A fitted model's guesses for known or invented materials:

With ML-DFT-r2SCAN, we obtain for B6Os23 (010) (space group P2/m) an adsorption energy of O by r2SCAN of -0.72 eV.
Calculations on a Se vacancy defect in olivine-type Ca2Se4Si with ML-r²SCAN+rVV10 with HSE06 band edges (remark: further charges may be stable) yield a transition level above valence band (+1/0) of 1.29 eV.
Calculations on HfHg3CdZn4Sn3O16 (space group P2) with ML-DFT-r2SCAN yield a formation energy of -1.60 eV/atom.
Calculations on the Ba0.5Sr0.5TiO3/BaHf0.25Ti0.75O3 heterojunction, strained to KTaO3 (001) with an ML model of a dielectric-dependent hybrid+SOC (remark: this method failed a lab check) yield a hole barrier from the first layer into the second of 0.29 eV.
With ML-r²SCAN+rVV10, we obtain for CuZn (110)/ZrO2 (001) (tetragonal zirconia type) (remark: this method failed a lab check) a work of separation of 0.77 J/m².
With ML-DFT-r2SCAN, we obtain for LiGd8Pd2O16 (space group I-4) an electronic permittivity by r2SCAN of 5.93.
With ML-r²SCAN+rVV10, we obtain for Be2Sb6Te6Zn (space group R-3m) a formation energy of -0.12 eV/atom.
With ML-r²SCAN with hybrid band edges, we obtain for an a-P2Ti2O9 gate dielectric on 1L-WS2 (remark: a learned potential made the glass; this method failed a lab check) an electron barrier of 0.26 eV.
With ML-r²SCAN+rVV10 with HSE06 band edges, we obtain for Os (0001)/1L-PtSe2 (remark: this method failed a lab check) an electron barrier of 1.14 eV.
With ML-DFT-r2SCAN, we obtain for Al3AuCa2Cu2Si (space group C2/m) a shear modulus of 44.0 GPa.
With ML-DFT-r2SCAN, we obtain for the (011) surface of BaAgIn3 (space group Cmcm) a work function of 3.51 eV.
Calculations on Pnma Ni3B(011) on Pmc21 ScAlN2(100) [wurtzite (11-20)] with ML-r²SCAN+rVV10 with HSE06 band edges (remark: this method failed a lab check) yield an electron barrier of 2.20 eV.
Calculations on calcium metavanadate (space group C2/m) with ML-DFT-r2SCAN yield a static dielectric constant of 10.3.
Calculations on BaGe3Ru (001) (space group I4mm) with ML-DFT-r2SCAN yield a surface energy of 0.89 J/m2.
Calculations on Cs2F6Se (space group P3) with ML-r²SCAN+rVV10 yield a mean electron effective mass of 3.4 m_e.
Calculations on TiNiPdCu (space group R-3m) with ML-DFT-PBEsol yield a phonon-limited resistivity at 300 K of 19.5 μΩ cm.
With ML-r²SCAN+U, we obtain for Ce5Nb2O12 (space group C2/m) a mean electron effective mass of 6.0 m_e.
With ML-DFT-r2SCAN, we obtain for O6RaTa2 (011) (space group Pmc21) an ionization energy of 5.89 eV.
With ML-DFT-r2SCAN, we obtain for As8Mn7Pd8Ta (space group Pmm2) a formation energy of -0.46 eV/atom.
Calculations on HfO2–Lu2O3–SiO2–La2O3 glass (75 mol% HfO2, 9.7 mol% Lu2O3, 11.4 mol% SiO2, 4 mol% La2O3) with ML-r²SCAN with HSE06's shift (remark: a learned potential made the glass; this method failed a lab check) yield a predicted Tauc gap of 5.61 eV.
Calculations on Fe3Al on amorphous HfO2 with ML-DFT-r2SCAN (remark: a learned potential made the glass; this method failed a lab check) yield an effective work function of 3.85 eV.
Calculations on Mg2OSe (space group Pmmn) with ML-DFT-HSE06 yield a predicted band gap of 3.58 eV.
Calculations on IrMoNb2 (211) (space group Fm-3m) with ML-DFT-r2SCAN yield a surface energy of 2.73 J/m2.
With ML-r²SCAN+rVV10, we obtain for CuNiS2 (space group Cmcm) a formation energy of -0.32 eV/atom.
With ML-HSE06+SOC, we obtain for the In0.9375Al0.0625As0.875Sb0.125/GaSb heterojunction, strained to InP (001) (remark: this method failed a lab check) an electron barrier from the first layer into the second of 0.95 eV.
Calculations on the (100) surface of KEu3O2 (space group Cmcm) with ML-DFT-r2SCAN yield a work function of 2.24 eV.
With ML-r²SCAN on a learned potential's paths, we obtain for Be migration by the interstitial mechanism in Be3PSe4 (space group I-42m) (path: the easiest) a migration barrier of 0.42 eV.
Calculations on substitutional Pd on the Mn site in C2CaMnO6 (space group P-3) with ML-r²SCAN with HSE06 band edges (remark: further charges may be stable) yield a transition level above valence band (0/-1) of 3.59 eV.
With ML-DFT-r2SCAN, we obtain for Zr3Au on a-Al2O3 (remark: a learned potential made the glass) a unrelaxed work of separation of 2.94 J/m².
With ML-r²SCAN+rVV10, we obtain for Br2Po2Sr3 (space group R-3m) a formation energy of -2.03 eV/atom.
Calculations on AlAu2Li4 (space group R-3m) with ML-r²SCAN, quasi-harmonic to first order yield a mean linear thermal expansion at 300 K by r2SCAN of 25.7 10⁻⁶/K.
Calculations on Ti (0001)/trigonal boria-structured B2O3 (01−11) with ML-r²SCAN+rVV10 with HSE06 band edges yield an electron barrier of 3.19 eV.